Estimates, from a fitted model

For each compound: ML-estimated band-gap energy [eV]; ML-estimated formation enthalpy per atom [eV/atom]; ML-estimated indentation hardness [HV]; ML-estimated bulk modulus B [GPa]
Hg₃As₀.₄Sb₀.₆S₄Cl is 2.3, -0.35, 90, 31.1
potassium zinc tin oxide (K₂ZnSn₃O₈) is 3.7, -1.96, 502, 88
cesium cadmium indium chloride (Cs₆Cd₂InCl₁₃) is 4.7, -1.93, 80, 17.8
gallium iron sulfide (GaFeS₃) is 1.4, -0.76, 360, 44.3
CaCoSO is 1.7, -1.85, 370, 70
Ge0.67SeSn0.33 is 1.0, -0.35, 100, 35.7
AgCuAl2S4 is 3.3, -0.97, 340, 86
Ga₀.₈₃₂In₀.₁₆₈As₀.₁Sb₀.₉ is 0.56, -0.21, 400, 57
In₀.₀₇Ga₀.₉As₀.₉₃P₀.₁ is 1.4, -0.41, 647, 74
thallium zinc sulfide (Tl₂ZnS₄) is 1.7, -0.43, 130, 32.3
Sr3Ca2O5 is 6.1, -3.17, 551, 99
strontium manganese hydride (Sr₂MnH₁₁) is 2.8, -0.28, 270, 37.5
cesium titanium selenide (Cs₂Ti₂Se₅) is 0.9, -1.40, 160, 21.3
In0.9Fe0.1Sb (F-43m) is 0.32, -0.12, 250, 48.1
BrLa₂O₄Tb is 4.8, -3.64, 400, 78
Si₀.₉₄Au₀.₀₆ is 0.62, -0.01, 800, 97